Estimates for ideal, clean interfaces

## cubic Co2MnGa(110) on a rhombohedral KYS2(10-14) substrate
ML-predicted r2SCAN+rVV10 results
remark: this method failed a lab check: work of separation
work of separation W_sep: 1.1 J m-2

## P63/mmc Cr2AlC(0001) on P6222 TaGe2(0001)
ML-predicted r2SCAN+rVV10 results
work of separation W_sep: 5.2 J m-2